Surrogate-model predictions

Compound; Theory; Remark; W_sep [J/m^2]
Cu(001)/N-terminated Ta2N(0001); ML-estimated r2SCAN+rVV10; this method has passed no lab check, and failed one on pairs that react; 2.1
tetragonal FePt(101) on a cubic Ir(100) substrate; ML-estimated r2SCAN+rVV10; -; 4.8
tetragonal ZnSnAs2(110) on an orthorhombic PbBi2S4(001) substrate; ML-estimated r2SCAN+rVV10; -; 0.8
hexagonal Ti5Si3(10-10) on a cubic YIr2(110) substrate; ML-estimated r2SCAN+rVV10; -; 5.7
cubic NiMnSb(100) on a tetragonal SrHCl(001) substrate; ML-estimated r2SCAN+rVV10; this method failed a lab check: work of separation; 0.7
cubic DyH2(111) on a rhombohedral Sb2Te3(0001) substrate; ML-estimated r2SCAN+rVV10; this method failed a lab check: work of separation; 0.9
P63mc ZnO(10-10) on Fm-3m Na2S(111); ML-estimated r2SCAN+rVV10; -; 0.8
Cu3Au-type PaIr3(100) on a rock-salt KH(100) substrate; ML-estimated r2SCAN+rVV10; this method failed a lab check: work of separation; 1.9
L10 NbIr(101) on a CsCl-type SmRh(100) substrate; ML-estimated r2SCAN+rVV10; -; 4.2
orthorhombic W2C(010) on a rhombohedral NdAlO3(10-11) substrate; ML-estimated r2SCAN+rVV10; this method failed a lab check: work of separation; 2.2
P63/mmc Pt2B(10-10) on Fm-3m NaBr(100); ML-estimated r2SCAN+rVV10; this method failed a lab check: work of separation; 0.4
AlB2-type YSi2(11-20) on a tetragonal MoO2(100) substrate; ML-estimated r2SCAN+rVV10; -; 1.1